Surrogate-model predictions

Fm-3m Pd(111) on I-42d CuInSe2(101); surrogate r2SCAN+rVV10 (remark: this method failed a lab check: work of separation); ideal work of separation (W_sep) 1.84 J/m2
I4/mcm Nb5Ge3(110) on Pm-3n V3Ge(100); surrogate r2SCAN+rVV10; ideal work of separation (W_sep) 4.05 J/m2
C15 HfMo2 (100)/fluorite-type PtIn2 (111) junction; surrogate r2SCAN+rVV10; ideal work of separation (W_sep) 3.21 J/m2
AlB2-type YSi2 (11-20)/tetragonal CuAlSe2 (110) junction; surrogate r2SCAN+rVV10 (remark: this method failed a lab check: work of separation); ideal work of separation (W_sep) 0.61 J/m2